{"formula": "hafnium diselenide", "sg": "I4̄2d, tetragonal", "case": "Hf–Se antisite pair, charge: 0", "xc": "ML-r2SCAN+rVV10", "energy to exchange two nearby atoms [eV]": 8.08}
{"formula": "Sr₂NpO₅", "sg": "C2/c, monoclinic", "case": "Np–Sr antisite pair, charge: 0", "xc": "ML-r2SCAN meta-GGA", "energy to exchange two nearby atoms [eV]": 2.49}
{"formula": "Na₃FeN₂", "sg": "Ibam, orthorhombic", "case": "Fe–Na antisite pair, charge: 0", "xc": "ML-r2SCAN meta-GGA", "energy to exchange two nearby atoms [eV]": 2.11}
{"formula": "SrPt4As12", "sg": "Im-3", "case": "As and Pt on each other's sites, charge: 0", "xc": "ML-r2SCAN meta-GGA", "energy to exchange two nearby atoms [eV]": 1.88}
{"formula": "Ge2Al5", "sg": "P63/mmc", "case": "Al and Ge on each other's sites, charge: 0", "xc": "ML-r2SCAN meta-GGA", "energy to exchange two nearby atoms [eV]": 0.52}
{"formula": "MgCdSe₂", "sg": "R3m, rhombohedral", "case": "Cd–Mg antisite pair, charge: 0", "xc": "ML-r2SCAN+rVV10", "energy to exchange two nearby atoms [eV]": -0.03}
{"formula": "BaMg₆Bi₄", "sg": "I4/mmm, tetragonal", "case": "Mg–Bi antisite pair, charge: 0", "xc": "ML-r2SCAN meta-GGA", "energy to exchange two nearby atoms [eV]": 2.22}
{"formula": "La₃MoO₆", "sg": "R3̄, rhombohedral", "case": "Mo–La antisite pair, charge: 0", "xc": "ML-r2SCAN+U", "energy to exchange two nearby atoms [eV]": 1.95}